Within ML-DFT (r2SCAN), NbN₄Cr₅ in P4/mmm is found to have a longitudinal elastic wave velocity (v_l) of 7.90 km/s.

SrNbPO₆ in P312 was studied in ML-DFT (r2SCAN), where its longitudinal elastic wave velocity (v_l) equals 6.46 km/s.

MgTaInIr3 in P4/mmm was studied in ML-DFT (r2SCAN), where its longitudinal elastic wave velocity (v_l) equals 4.52 km/s.

SmYS₃ in Pnma was studied in ML-r2SCAN+U, where its longitudinal elastic wave velocity (v_l) equals 5.23 km/s.

Within ML-DFT (r2SCAN), Li₂AuRu in P4/mmm is found to have a longitudinal elastic wave velocity (v_l) of 3.96 km/s.

Within ML-DFT (r2SCAN), Ca3Bi3AgS8 in R-3m is found to have a longitudinal elastic wave velocity (v_l) of 4.41 km/s.

Mg₅MnAu₆ in Immm was studied in ML-DFT (r2SCAN), where its longitudinal elastic wave velocity (v_l) equals 3.63 km/s.

Within ML-DFT (r2SCAN), HfCoGe in P6̄2m is found to have a longitudinal elastic wave velocity (v_l) of 5.08 km/s.